Surrogate-model predictions

Task: estimate the surrogate HSE06 result for the +1 state of mobile interstitial Ga in WSe2 (bulk 2H).
Answer: migration barrier 1.38 eV